# Machine-learning estimates for real and hypothetical materials (not calculations)

Q: What does ML-HSE06 give for Mg-Si-Ta-O-N glass (cation ratio Mg:Si:Ta = 74:22:4, N/(N+O) = 0.08) (remark: a learned potential made the glass)?
A: The predicted band gap including tail states is 4.34 eV.

Task: estimate the ML-r2SCAN result for TiPdPb (P$\bar{4}$).
Answer: effective mass of electrons 1.14 m_0

Q: What does ML-r2SCAN give for a (100) slab of Y$_{21}$Ni$_2$Pt$_{17}$ (F$\bar{4}$3m)?
A: The surface energy is 1.21 J/m^2.

Q: What does ML-r2SCAN give for crystalline NiOs deposited on a-HfSiO$_4$ (remark: a learned potential made the glass)?
A: The unrelaxed work of separation is 0.99 J/m^2.